Estimates for ideal, clean interfaces

orthorhombic ScGe$_2$ (010) on top of cubic SrTiO$_3$ (110) / ML-predicted r2SCAN+rVV10 (remark: this method failed a lab check: work of separation) / interface separation energy 1.49 J m⁻²
Pt(111) on La2SiO5(−101) (X1 oxyorthosilicate structure) / ML-predicted r2SCAN+rVV10 (remark: this method failed a lab check: a work of adhesion's change between two substrates) / work of interfacial separation per unit area 1.17 J m⁻²
rhombohedral KLaTe$_2$ (10$\bar{1}$4) on top of cubic Ca$_3$SnO (100) / ML-predicted r2SCAN+rVV10 / interface separation energy 0.95 J m⁻²
P63/mmc NbSe2(0001) on Fm-3m Au(111) / ML-predicted r2SCAN+rVV10 / interface separation energy 0.96 J m⁻²
trigonal Ta$_2$C (0001) on top of tetragonal Cu$_2$ZnSiTe$_4$ (103) / ML-predicted r2SCAN+rVV10 (remark: this method failed a lab check: work of separation) / interface separation energy 2.62 J m⁻²
cubic Ir (110) on top of rhombohedral LaCuO$_3$ (01$\bar{1}$2) / ML-predicted r2SCAN+rVV10 / interface separation energy 4.19 J m⁻²
cubic PdGa (110) on top of cubic SrPd$_2$ (111) / ML-predicted r2SCAN+rVV10 / interface separation energy 2.45 J m⁻²
P63/mmc Re(0001) on Pm-3m CsPbF3(110) / ML-predicted r2SCAN+rVV10 (remark: this method failed a lab check: work of separation) / interface separation energy 0.84 J m⁻²
Pm-3m Cu3Au(111) on R-3m Sr3P2O8(0001) / ML-predicted r2SCAN+rVV10 (remark: this method failed a lab check: work of separation) / interface separation energy 0.6 J m⁻²
NiGe (011) (MnP type)–Rh (001) interface / ML-predicted r2SCAN+rVV10 (remark: this method has passed no lab check, and failed one on pairs that react) / work of interfacial separation per unit area 3.73 J m⁻²
Zr-ended CaZrO$_3$ (010) (orthorhombic perovskite type)–Cr (110) interface / ML-predicted r2SCAN+rVV10 (remark: this method failed a lab check: a work of adhesion's change between two substrates) / work of interfacial separation per unit area 1.91 J m⁻²
cubic HoS (100) on top of cubic HfN (100) / ML-predicted r2SCAN+rVV10 / interface separation energy 1.42 J m⁻²
cubic CdS (100) on top of tetragonal CdSnP$_2$ (100) / ML-predicted r2SCAN+rVV10 / interface separation energy 1.76 J m⁻²
Pm-3m LiTl(100) on Pna21 ZnSiN2(100) / ML-predicted r2SCAN+rVV10 (remark: this method failed a lab check: work of separation) / interface separation energy 1.8 J m⁻²
Pa-3 PdSb2(111) on P-3m1 BaMg2As2(0001) / ML-predicted r2SCAN+rVV10 (remark: this method failed a lab check: work of separation) / interface separation energy 1.81 J m⁻²
hexagonal Na$_3$As (10$\bar{1}$0) on top of rhombohedral GeTe (11$\bar{2}$0) / ML-predicted r2SCAN+rVV10 / interface separation energy 0.55 J m⁻²